Estimated by a model fitted to DFT

monoclinic HfO2 [P21/c], Mn at an interstitial site and Na occupying one Hf site side by side by surrogate HSE06 (remark: shallow levels aren't counted) → E(+3/+2) − E_VBM 0.79 eV
wurtzite GaN, complex of a single Ge atom replacing Ga and Ni at an interstitial site at nearest-neighbour separation by ML-predicted HSE06 (remark: shallow levels aren't counted) → +3/+2 charge-state transition energy above the VBM 0.22 eV
α-Al2O3, Li atom at an interstitial site beside Si on the Al site by ML-estimated HSE06 (remark: shallow levels aren't counted) → ε(+2/0) − E_V 6.12 eV
w-AlN, O_N-Li_i pair by ML-HSE06 (remark: shallow levels aren't counted) → transition level for +2/0 relative to the VBM 4.1 eV